Rough figures, taken from calculations and perturbed at random.

Density functional theory with approximate r2SCAN puts the three-dimensional migration energy for Mo_i diffusion in zinc-blende GaP (net charge 0) (remark: If the spin changes on the way, to 4 unpaired electrons, the barrier in r2SCAN could be as low as 1.72 eV; If the spin changes on the way, to 4 unpaired electrons, the barrier in HSE06 could be as low as 1.74 eV; If the spin changes on the way, to 2 unpaired electrons, the barrier in r2SCAN in the smaller cell could be as low as 2.10 eV) at 2.33 eV.
For a system consisting of He_i diffusion in corundum Al2O3 (net charge 0), the approximate r2SCAN three-dimensional migration energy is about 2.4 eV.
In this work, the migration energy barrier E_m parallel to the (0 0 1) plane for Si_i diffusion in bulk 2H-WS2 (net charge 0) at the approximate r2SCAN level is 0.62 eV.
The approximate r2SCAN data give the migration energy barrier E_m parallel to the (1 0 0) plane for migration of the F_O–V_O pair in monoclinic ZrO2 (triply positive) (remark: The guest and the vacancy have formal charges of one sign, so they may repel, and be kept together only by the definition) as 1.19 eV.
In this work, the migration barrier E_m in the [1 -1 -1] direction for Cu migration by the interstitial mechanism in Y3Al5O12 (Ia-3d, garnet, charge +2, unpaired electrons: 1) at the approximate r2SCAN level is about 0.29 eV.
With approximate HSE06, the migration barrier E_m in the [1 0 1] direction for Ta_i diffusion in monoclinic ZrO2 (net charge +5) (remark: The lowest form's or the saddle's largest moves, in the smaller cell and then in HSE06, add up to over 0.8 Å, so HSE06's value is less sure) is 2.65 eV.
Within approximate r2SCAN, the migration barrier E_m in the [1 2 -1] direction for Ni_i diffusion in rhombohedral LaAlO3 (doubly positive) (remark: At the highest saddle the closed shell isn't the lowest electronic state; If the spin changes on the way, to 2 unpaired electrons, the barrier in r2SCAN could be as low as 2.36 eV; If the spin changes on the way, to 2 unpaired electrons, the barrier in HSE06 could be as low as 2.08 eV) comes to 3.27 eV.
Evaluating the three-dimensional migration energy for S_i diffusion in bixbyite Y2O3 (doubly positive) with approximate HSE06 gives 1.4 eV.
Checked the approximate HSE06 three-dimensional migration energy for migration of the Zr_Ti–V_Ti pair in anatase TiO2 (net charge -4) (remark: The r2SCAN search in 96 sites also met a path whose top is at only about 2.0 eV) and got 2.62 eV.
System: migration of the Mo_Ni–V_Ni pair in orthorhombic NiSi; functional: approximate r2SCAN; migration barrier E_m in the [0 1 0] direction: about 2.55 eV.
[approximate r2SCAN] The migration energy barrier E_m parallel to the (0 0 1) plane for Si migration by the interstitial mechanism in SnO (P4/nmm, tetragonal, charge 0) (remark: In r2SCAN a form with the displaced host atom further from the guest, or the host further rearranged, lies up to 0.2 eV below the lowest compact form; In r2SCAN, at the lowest form, the triplet lies only +0.07 eV from the closed shell before it relaxes, and no path was calculated in it) is 1.7 eV.
Modelling migration of the Zr_Pt–V_Pt pair in fcc Pt with approximate r2SCAN, one finds that the three-dimensional migration energy is about 0.89 eV.
Modelling Ru_i diffusion in zinc-blende ZnSe (net charge 0, unpaired electrons: 2) with approximate r2SCAN, one finds that the three-dimensional migration energy is about 0.7 eV.
Turning to N_i diffusion in zircon-type HfSiO4 (triply positive), the approximate HSE06 three-dimensional migration energy amounts to 2.17 eV.
In the case of Zr_i diffusion in 4H-SiC (net charge 0, unpaired electrons: 2) (remark: If the spin changes on the way, to 0 unpaired electrons, the barrier in r2SCAN could be as low as 1.45 eV; If the spin changes on the way, to 0 unpaired electrons, the barrier in HSE06 could be as low as 1.50 eV), the migration energy barrier E_m parallel to the (0 0 1) plane from approximate HSE06 is 1.9 eV.
For Ca_i diffusion in β-Ga2O3 (doubly positive), approximate r2SCAN gives the migration barrier E_m in the [0 1 0] direction as 0.4 eV.
Estimated three-dimensional migration energy for Br_i diffusion in zinc-blende GaP (singly positive) (approximate r2SCAN): 1.26 eV.
